Estimates for ideal, clean interfaces

- rock-salt PaN(100) covered by β′-NbRu(101): ML-predicted r2SCAN+rVV10 work of separation 3.27 J/m²
- Pbam Ti9Se2(010) on I4/mcm Mo5Si3(100): ML-predicted r2SCAN+rVV10 work of separation 3.21 J/m²
- δ-NbN(100) covered by orthorhombic Cu<sub>2</sub>GeTe<sub>3</sub>(010): ML-predicted r2SCAN+rVV10 work of separation 0.89 J/m²
- rhombohedral LaSb<sub>5</sub>O<sub>12</sub>(10-14) covered by cubic CuI(110): ML-predicted r2SCAN+rVV10 work of separation 0.67 J/m²
- P4/mmm FePt(101) on I-42d AgInSe2(110): ML-predicted r2SCAN+rVV10 (remark: this method failed a lab check: work of separation) work of separation 1.53 J/m²
- I4/mcm CoSn2(100) on Pm-3m PrHg(111): ML-predicted r2SCAN+rVV10 work of separation 2.25 J/m²
- cubic PbTe(100) covered by rhombohedral ScCl<sub>3</sub>(0001): ML-predicted r2SCAN+rVV10 work of separation 0.21 J/m²
- cubic HfB<sub>12</sub>(100) covered by fcc Rh(100): ML-predicted r2SCAN+rVV10 work of separation 5.82 J/m²